Rough figures, taken from calculations and perturbed at random

ordered Hf0.5Zr0.5O2 [Pc], complex of an Al substitutional on Hf and an Al substitutional on Hf, ordered mixed crystal
functional: approximate HSE06 hybrid DFT
remark: the host may rearrange around Al_Hf–Al_Hf(0)
binding energy of the complex ((Al(Hf)-Al(Hf))^{×} from Al(Hf)^{×} + Al(Hf)^{×}, energy cost of separating the pair): 1.71 eV

α-Al2O3 [R-3c], C on Al's site next to Y on Al's site
functional: approximate HSE06 hybrid DFT
remark: C_Al–Y_Al(-5) can rearrange into a lower defect; C_Al–Y_Al(-5) has rearranged away from the named sites; the host may rearrange around C_Al–Y_Al(-5); C_Al–Y_Al(-5) may not be converged; the host may rearrange around C_Al(-3)
binding energy of the complex ((C(Al)-Y(Al))′′′′′ from C(Al)′′′ + Y(Al)^{×} + 2 e⁻, energy cost of separating the pair): 3.9 eV

alpha-quartz SiO2 [P3221], complex of an interstitial K atom and an Al substitutional on Si
functional: approximate HSE06 hybrid DFT
binding energy of the complex (neutral defects, energy cost of separating the pair): 7.49 eV

zircon-type ZrSiO4, complex of an Y substitutional on Zr and a La substitutional on Zr
functional: approximate HSE06 hybrid DFT
remark: a lower state of La_Zr–Y_Zr(+1) may be missing
binding energy of the complex (EF at the VBM, energy cost of separating the pair): 0.69 eV

zinc-blende AlAs [F-43m], O on As's site next to O on As's site
functional: approximate HSE06 hybrid DFT
remark: the host may rearrange around O_As–O_As(0)
binding energy of the complex ((O(As)-O(As))^{×} from O(As)^{×} + O(As)^{×}, energy cost of separating the pair): 1.33 eV

C [Fd-3m], B on C's site next to a vacancy of C
functional: approximate HSE06 hybrid DFT
binding energy of the complex ((B(C)-V(C))′ from B(C)′ + V(C)^{×}, energy cost of separating the pair): 1.26 eV

cubic In2O3, complex of a N substitutional on O and a Ge substitutional on In
functional: approximate HSE06 hybrid DFT
binding energy of the complex ((Ge(In)-N(O))^{•••} from Ge(In)^{•} + N(O)^{••}, energy cost of separating the pair): 0.77 eV

m-ZrO2, complex of a vacancy on the O sublattice and a Si substitutional on Zr
functional: approximate HSE06 hybrid DFT
binding energy of the complex (neutral defects, energy cost of separating the pair): 0.46 eV

wurtzite AlN [P63mc], complex of a Zr substitutional on Al and a Ca substitutional on Al
functional: approximate HSE06 hybrid DFT
binding energy of the complex ((Ca(Al)-Zr(Al))^{×} from Ca(Al)′ + Zr(Al)^{•}, energy cost of separating the pair): 1 eV

wurtzite GaN [P63mc], complex of a Ge substitutional on Ga and a Be substitutional on Ga
functional: approximate HSE06 hybrid DFT
binding energy of the complex ((Be(Ga)-Ge(Ga))^{×} from Be(Ga)′ + Ge(Ga)^{•}, energy cost of separating the pair): 0.29 eV

monoclinic HfO2 [P21/c], complex of a vacancy on the O sublattice and a Ti substitutional on Hf
functional: approximate HSE06 hybrid DFT
binding energy of the complex ((Ti(Hf)-V(O))′ from Ti(Hf)′ + V(O)^{×}, energy cost of separating the pair): 0.11 eV

4H-SiC [P63mc], F on C's site next to Ga on Si's site
functional: approximate HSE06 hybrid DFT
binding energy of the complex ((F(C)-Ga(Si))^{×} from F(C)^{•} + Ga(Si)′, energy cost of separating the pair): 1.35 eV

rutile (TiO2), complex of a vacancy on the Ti sublattice and a Nb substitutional on Ti
functional: approximate HSE06 hybrid DFT
remark: sensitive to the host's soft mode; the host may rearrange around Nb_Ti–v_Ti(+1); the host may rearrange around v_Ti(0)
binding energy of the complex (Fermi level at the host's own trapped hole's level, energy cost of separating the pair): 0.01 eV

rhombohedral LaAlO3 [R-3c], complex of a vacancy on the Al sublattice and a Ca substitutional on La
functional: approximate HSE06 hybrid DFT
binding energy of the complex ((Ca(La)-V(Al))′′′′ from Ca(La)′ + V(Al)′′′, energy cost of separating the pair): -0.25 eV

InGaZnO4 (indium gallium zinc oxide) [P2/m], complex of a vacancy on the In sublattice and a W substitutional on In, ordered mixed crystal
functional: approximate HSE06 hybrid DFT
remark: W_In(+3) may not be converged
binding energy of the complex (EF at midgap, energy cost of separating the pair): 3.85 eV

diamond-cubic Ge, complex of a S substitutional and a P substitutional
functional: approximate HSE06 hybrid DFT
binding energy of the complex (EF at midgap, energy cost of separating the pair): 0.77 eV